Calculated results with some random noise added

approximate DFT-HSE06 run on Hf1 O4 Zr1 (space group Pc), complex of a substitutional F impurity at the O site and a substitutional F impurity at the O site, an ordered alloy finished: transition level (2-/2+) below E_c = 0.26 eV